# A fitted model's guesses (not simulated directly)

Within ML-r2SCAN+rVV10, tetragonal BiAlTeCl4 (#82) (at 300 kelvin) is found to have a κ_L along c of 0.43 W/mK. monoclinic Na2SnSe3 (#12) (at 300 kelvin) was studied in ML-DFT (r2SCAN), where its κ_L along c equals 1.17 W/mK. monoclinic NaNi2CoO4 (#11) (at 300 kelvin) was studied in ML-r2SCAN+U, where its κ_L along c equals 12.4 W/mK. orthorhombic ZnInSnN3 (#58) (at 300 kelvin) was studied in ML-DFT (r2SCAN), where its κ_L along c equals 28.6 W/mK. tetragonal ordered ErBr1.5Cl1.5 (#139) (at 300 kelvin) was studied in ML-r2SCAN+rVV10, where its κ_L along c equals 0.65 W/mK. Within ML-r2SCAN+rVV10, SrAs2S4 (P1) (at 300 K) is found to have a κ_L along c of 0.71 W/mK. Within ML-r2SCAN+rVV10, orthorhombic BaCd9Cu2B6O22 (#44) (at 300 kelvin) is found to have a κ_L along c of 1.61 W/mK. Within ML-r2SCAN+U, triclinic CoGeO2 (#1) (at 300 kelvin) is found to have a κ_L along c of 2.76 W/mK. orthorhombic Sr2GeB14Se25 (#44) (at 300 kelvin) was studied in ML-r2SCAN+rVV10, where its κ_L along c equals 0.84 W/mK. Ca8Be3ZnO12 (P1) (at 300 K) was studied in ML-DFT (r2SCAN), where its κ_L along c equals 2.39 W/mK. Within ML-r2SCAN+rVV10, tetragonal ReAsBr4 (#79) (at 300 kelvin) is found to have a κ_L along c of 0.97 W/mK. tetragonal praseodymium phosphate (PrPO4) (#88) (at 300 kelvin) was studied in ML-DFT (r2SCAN), where its κ_L along c equals 6.5 W/mK. orthorhombic CuMgAuO4 (#74) (at 300 kelvin) was studied in ML-r2SCAN+U, where its κ_L along c equals 11.5 W/mK. monoclinic Hf7Ga6Te3S12 (#5) (at 300 kelvin) was studied in ML-r2SCAN+rVV10, where its κ_L along c equals 0.88 W/mK. rhombohedral Cu2NiSn3S8 (#166) (at 300 kelvin) was studied in ML-r2SCAN+rVV10, where its κ_L along c equals 4.2 W/mK. Within ML-DFT (r2SCAN), monoclinic C5H6O4Zn (#13) (at 300 kelvin) is found to have a κ_L along c of 1.48 W/mK. SeSiSb (P1) (at 300 K) was studied in ML-DFT (r2SCAN), where its κ_L along c equals 1.98 W/mK. Within ML-DFT (r2SCAN), monoclinic SrHfSiO5 (#15) (at 300 kelvin) is found to have a κ_L along c of 3.05 W/mK. Within ML-r2SCAN+rVV10, Ti2Co2Bi2Se4O17 (P-1) (at 300 K) is found to have a κ_L along c of 1.55 W/mK. Na2Ni3Cl8 (R-3m) (at 300 K) was studied in ML-r2SCAN+U, where its κ_L along c equals 1.52 W/mK. Within ML-r2SCAN+rVV10, triclinic KCd4Te2Cl5 (#1) (at 300 kelvin) is found to have a κ_L along c of 0.44 W/mK. Within ML-r2SCAN+rVV10, Hg3(AlO3)2 (R-3c) (at 300 K) is found to have a κ_L along c of 7.7 W/mK. monoclinic SrMgZr2O6 (#15) (at 300 kelvin) was studied in ML-DFT (r2SCAN), where its κ_L along c equals 4.0 W/mK. triclinic K2RbCr2P6RhS21 (#2) (at 300 kelvin) was studied in ML-DFT (r2SCAN), where its κ_L along c equals 0.43 W/mK. tetragonal Cu2BaSnTe4 (#121) (at 300 kelvin) was studied in ML-r2SCAN+rVV10, where its κ_L along c equals 1.25 W/mK. Within ML-r2SCAN+rVV10, RbGaS2 (Fddd) (at 300 K) is found to have a κ_L along c of 1.15 W/mK. orthorhombic Lu(OK)2Cl (#62) (at 300 kelvin) was studied in ML-r2SCAN+rVV10, where its κ_L along c equals 0.91 W/mK. KLa2TaS6 (C2/m) (at 300 K) was studied in ML-DFT (r2SCAN), where its κ_L along c equals 1.25 W/mK. Within ML-r2SCAN+rVV10, monoclinic ZnGeSbAs (#9) (at 300 kelvin) is found to have a κ_L along c of 13.8 W/mK. fergusonite erbium tantalate (#15) (at 300 kelvin) was studied in ML-DFT (r2SCAN), where its κ_L along c equals 6.8 W/mK. Within ML-DFT (r2SCAN), tetragonal Fr2GaF5 (#123) (at 300 kelvin) is found to have a κ_L along c of 1.28 W/mK. Mg7Br2F12 (P-6) (at 300 K) was studied in ML-DFT (r2SCAN), where its κ_L along c equals 3.39 W/mK.